Q: What does ML-DFT-r2SCAN give for Hf in dilute solid solution in hexagonal Zr (P63/mmc, No. 194)?
A: The solution energy relative to the elemental solute is 0.12 eV.

Q: What does ML-DFT-r2SCAN give for rhombohedral Ca2AsSe (R-3m, No. 166)?
A: The modulus of rigidity (G) is 26.5 GPa.

Task: estimate the ML-DFT-r2SCAN result for a tetragonal Sc12Ta6Al6N7(211) slab (I4/mmm, No. 139).
Answer: work function 3.43 eV

Task: estimate the ML-DFT-r2SCAN result for amorphous Si93Ba7 oxynitride with 5% N (remark: a learned potential made the glass).
Answer: low-frequency dielectric constant 4.93

Task: estimate the ML-r2SCAN+rVV10 result for Ba4H4ICl3 (P4mm).
Answer: hole effective mass 1.85 m0

Q: What does ML-r2SCAN with HSE06's shift give for glassy 74.2BaO–25.8Y2O3 (mol%) (remark: a learned potential made the glass; this method failed a lab check)?
A: The predicted band gap energy by the Tauc method is 4.11 eV.

Task: estimate the ML-RPBE result for a tetragonal WZnPd6(112) slab (P4/mmm, No. 123).
Answer: DFT-RPBE adsorption energy E_ads of N -0.36 eV

Task: estimate the ML-r2SCAN+rVV10 result for tetragonal HgMgTe2 (I-42d, No. 122) (temperature: 300).
Answer: lattice contribution to the thermal conductivity at 300 K (directional average, single isotope per element, r2SCAN + BTE) 0.75 W/m-K

Q: What does ML-DFT-HSE06 give for FrBi2F7 (Cmmm)?
A: The predicted electronic band gap is 4.79 eV.

Task: estimate the ML-DFT-HSE06 result for monoclinic K2Zr5 (C2/m, No. 12).
Answer: predicted electronic band gap 0.00 eV

Q: What does ML-r2SCAN with HSE06 band edges give for a vacancy on the N sublattice (V_N) in monoclinic Ba3AlN3 (P21/c, No. 14) (remark: further charges may be stable)?
A: The transition level ε(+/0) measured from the VBM is 2.19 eV.

Task: estimate the ML-DFT-r2SCAN result for a hexagonal TbNi3CuB(10-11) slab (P6/mmm, No. 191).
Answer: work function 3.82 eV

Q: What does ML-r2SCAN+rVV10 give for 1L-HfSe2 on a Ti(11-20) electrode?
A: The unrelaxed separation energy per unit area is 2.80 J/m².

Task: estimate the ML-DFT-r2SCAN result for RuZn3 on a Ge(100) substrate.
Answer: interface energy E_int 0.88 J/m²

Q: What does ML-r2SCAN with hybrid band edges give for amorphous GaBeO3 on a GaN substrate (remark: a learned potential made the glass; this method failed a lab check)?
A: The ΔEc (GaBeO3 relative to GaN) is 1.44 eV.

Q: What does ML-r2SCAN with HSE06 band edges give for a vacancy on the Ra sublattice (V_Ra) in trigonal Ra2CaO3 (P-3m1, No. 164) (in the growth limit that most favours this defect) (remark: further charges may be stable)?
A: The defect formation enthalpy with the Fermi energy at midgap is -0.07 eV.